According to ML-r²SCAN+U, Cs2RbMnO4 [P42/nnm] has an electron band mass of 5.7 mₑ.